ML-r²SCAN gives Bi3SbSe4 (P-1) an effective mass (holes) of 0.51 m_0.

ML-DD-RSH-CAM predicts that an oxygen monovacancy (V_O) in MnY4OS6 (No. 186) (remark: further charges may be stable) has an E(+1/0) - E_VBM of 2.32 eV.

ML-r2SCAN+rVV10 gives a-N37Te63 (at.%, 2.488 g/cc) (remark: a learned potential made the glass) a tensile modulus of 40.1 GPa.

ML-r²SCAN predicts that Yb3Gd10Tm3Se12O12 (P21) (remark: without LO-TO splitting) has a top zone-centre optical mode of 554 cm^-1.

ML-r²SCAN predicts that the (010) surface of Cu2GeSe2S (Imm2) has a surface energy γ of 0.29 J/m^2.

ML-r²SCAN gives an amorphous SiO2–HfO2 dielectric stack whose B–Sm–O interlayer contains 3.6×10¹⁴ cations per square centimetre (50% B and 50% Sm) (remark: a learned potential made the glass; this method failed a lab check; the HfO2 is largely crystalline) a ΔVT of -0.336 V.

ML-HSE06+SOC gives In0.5625Ga0.4375As/GaSb on InAs(001) (remark: this method failed a lab check) a VBO (first layer − the second layer) of -0.45 eV.

ML-r2SCAN+rVV10 predicts that a-ZrO2–La2O3–SiO2 (55.8 mol% ZrO2, 16.3 mol% La2O3, 27.9 mol% SiO2) (remark: a learned potential made the glass) has a tensile modulus of 100 GPa.

ML-r2SCAN+rVV10 predicts that Rb3La2AsS6 (C2/m) has a predicted E_gap of 2.69 eV.

ML-r2SCAN+rVV10 predicts that the barium yttrium gallium sulfide Ba2YGaS5 (No. 2) has a heat of formation of -2.09 eV atom⁻¹.

ML-r2SCAN+rVV10 predicts that CsCl-type NdZn(111) with a fcc Cu(110) overlayer (remark: this method failed a lab check) has an interface separation energy of 2.98 J/m^2.

ML-r2SCAN with HSE06 band edges predicts that silicon on the arsenic site (Si_As) in tilasite (CaMgAsO4F) (remark: further charges may be stable) has an E(+1/0) - E_VBM of 0.74 eV.